Rough figures, taken from calculations and perturbed at random

quartz (SiO2) in P3221, Hf_Si-C_O pair
functional: approximate HSE06
remark: C_O–Hf_Si(-1) has rearranged away from the named sites
(−1/0) CTL below the CBM: 4.03 eV

monoclinic ordered Hf0.5Zr0.5O2 in Pc, Mg_Hf-La_Zr pair, ordered alloy
functional: approximate HSE06
remark: the host may rearrange around La_Zr–Mg_Hf(-1)
(−3/−1) CTL below the CBM: 4.25 eV